# Output of a DFT surrogate for possibly hypothetical materials (not simulated directly)

With ML-r2SCAN+rVV10 shifted to the HSE06 gap, we obtain for AsSe2 (space group P2_1, #4) a direct absorption edge (α = 1 μm⁻¹) of 1.70 eV.
Calculations on C14H6K2O18Tb2 (space group P-1, #2) with ML-r2SCAN+rVV10 shifted to the HSE06 gap yield a direct absorption edge (α = 1 μm⁻¹) of 4.59 eV.
Calculations on Li2Ca3Si2 (space group Pbcm, #57) with ML-r2SCAN shifted to the HSE06 gap yield a direct absorption edge (α = 1 μm⁻¹) of 0.96 eV.
With ML-r2SCAN shifted to the HSE06 gap, we obtain for Cu2GaYSe2Te2 (space group C2, #5) a direct absorption edge (α = 1 μm⁻¹) of 1.58 eV.
With ML-r2SCAN+U shifted to the HSE06 gap, we obtain for KNi2Al2SbSi2O12 (space group C2) a direct absorption edge (α = 1 μm⁻¹) of 5.18 eV.
With ML-r2SCAN shifted to the HSE06 gap, we obtain for TlCuF4 (space group P21/c) a direct absorption edge (α = 1 μm⁻¹) of 2.39 eV.
Calculations on AlFe4Cu8B3O20 (space group Pbam) with ML-r2SCAN+U shifted to the HSE06 gap yield a direct absorption edge (α = 1 μm⁻¹) of 3.04 eV.
With ML-r2SCAN+rVV10 shifted to the HSE06 gap, we obtain for C15Ga16S4O (space group P-1, #2) a direct absorption edge (α = 1 μm⁻¹) of 1.79 eV.
With ML-r2SCAN+rVV10 shifted to the HSE06 gap, we obtain for Li2ZnI4 (space group I-42m) a direct absorption edge (α = 1 μm⁻¹) of 4.48 eV.
With ML-r2SCAN shifted to the HSE06 gap + SOC, we obtain for Y4Ag2S5O6 (space group I-4, #82) a direct absorption edge (α = 1 μm⁻¹) of 2.42 eV.
Calculations on KBeAlInCl6F3 (space group Fdd2, #43) with ML-r2SCAN shifted to the HSE06 gap yield a direct absorption edge (α = 1 μm⁻¹) of 5.52 eV.
With ML-r2SCAN shifted to the HSE06 gap, we obtain for K2PaTaO6 (space group Fm-3m) a direct absorption edge (α = 1 μm⁻¹) of 5.33 eV.
Calculations on RbNaHgSe2 (space group P2/c, #13) with ML-r2SCAN+rVV10 shifted to the HSE06 gap yield a direct absorption edge (α = 1 μm⁻¹) of 3.00 eV.
With ML-r2SCAN shifted to the HSE06 gap, we obtain for Ba3CaF8 (space group I4/mmm) a direct absorption edge (α = 1 μm⁻¹) of 8.92 eV.
Calculations on KPdPaS3 (space group Cmcm, #63) with ML-r2SCAN+rVV10 shifted to the HSE06 gap yield a direct absorption edge (α = 1 μm⁻¹) of 1.88 eV.
Calculations on Sr5P3O12Cl (space group P63/m) with ML-r2SCAN shifted to the HSE06 gap yield a direct absorption edge (α = 1 μm⁻¹) of 7.65 eV.
Calculations on Si22F42Cl4N4Pd (space group C2/m, #12) with ML-r2SCAN+rVV10 shifted to the HSE06 gap yield a direct absorption edge (α = 1 μm⁻¹) of 3.33 eV.
With ML-r2SCAN shifted to the HSE06 gap, we obtain for Ag2Fe2GeS6 (space group C2/m, #12) a direct absorption edge (α = 1 μm⁻¹) of 1.82 eV.
Calculations on SrGaF5 (space group P2_1/c, #14) with ML-r2SCAN+U shifted to the HSE06 gap yield a direct absorption edge (α = 1 μm⁻¹) of 8.58 eV.
Calculations on RbNa8In3P6 (space group Pnma, #62) with ML-r2SCAN shifted to the HSE06 gap yield a direct absorption edge (α = 1 μm⁻¹) of 1.34 eV.
Calculations on Si18H26P4O10S2 (space group P-1) with ML-r2SCAN+rVV10 shifted to the HSE06 gap yield a direct absorption edge (α = 1 μm⁻¹) of 4.70 eV.
With ML-r2SCAN shifted to the HSE06 gap, we obtain for La2TeNbN5 (space group Cmc2_1, #36) a direct absorption edge (α = 1 μm⁻¹) of 1.75 eV.
With ML-r2SCAN+rVV10 shifted to the HSE06 gap, we obtain for C14H12N2O2 (space group Pc) a direct absorption edge (α = 1 μm⁻¹) of 3.32 eV.
Calculations on Na6U5Ag4S10O10 (space group P212121) with ML-r2SCAN shifted to the HSE06 gap + SOC yield a direct absorption edge (α = 1 μm⁻¹) of 1.52 eV.
Calculations on K5CoTeO2 (space group P4/mmm, #123) with ML-r2SCAN+rVV10 shifted to the HSE06 gap yield a direct absorption edge (α = 1 μm⁻¹) of 2.32 eV.
Calculations on Tl6Bi4O12Pt3 (space group Fd-3m) with ML-r2SCAN shifted to the HSE06 gap yield a direct absorption edge (α = 1 μm⁻¹) of 2.01 eV.
With ML-r2SCAN shifted to the HSE06 gap, we obtain for SrSbO3 (space group P2_1/c, #14) a direct absorption edge (α = 1 μm⁻¹) of 2.87 eV.
With ML-r2SCAN shifted to the HSE06 gap + SOC, we obtain for LaBiOSe2 (space group P4/nmm, #129) a direct absorption edge (α = 1 μm⁻¹) of 0.53 eV.
Calculations on MgPo(GaO3)2 (space group R-3, #148) with ML-r2SCAN shifted to the HSE06 gap + SOC yield a direct absorption edge (α = 1 μm⁻¹) of 3.69 eV.
With ML-r2SCAN shifted to the HSE06 gap, we obtain for BaGa2Si2O8 (space group C2/c, #15) a direct absorption edge (α = 1 μm⁻¹) of 6.59 eV.
Calculations on BaGa2Se2S2 (space group P-4c2) with ML-r2SCAN+rVV10 shifted to the HSE06 gap yield a direct absorption edge (α = 1 μm⁻¹) of 3.36 eV.
With ML-r2SCAN shifted to the HSE06 gap, we obtain for Mg4SnSi (space group P4/mmm, #123) a direct absorption edge (α = 1 μm⁻¹) of 1.81 eV.